Estimates, from a fitted model

Columns: ML-estimated electronic permittivity; ML-estimated enthalpy of formation from the elements [eV/at.]; ML-estimated nanoindentation hardness [GPa]
MnP3 | 18, -0.35, 9
SnSmNaO4 [P4/nmm] | 3.6, -2.67, 5.7
FeNdS3 | 10, -1.50, 3.2
ZnIn0.1Sb1.9O4 | 4.3, -1.57, 3.1
SiV4O8 | 5.2, -2.71, 14
CuS2O5 | 3.0, -1.16, 3.2
TlSn0.3Ge0.7Se2 | 10, -0.37, 0.77
Ca2TeSe | 5.4, -2.10, 1.9
Sr0.9Ba0.1S | 4.3, -2.45, 2.3
Zn2O3 | 3.9, -1.26, 6.5
RbCuF3 | 2.6, -2.39, 2.3
LuFeS3 | 9, -1.41, 3.2
Cu3In4P6O24 | 3.0, -2.14, 8
AlNa2F5 | 1.7, -3.53, 1.8
Zn0.2Hg0.8Se | 10, -0.33, 0.57
ZnCaSrAs2 [Cmc2_1] | 9, -1.08, 3.9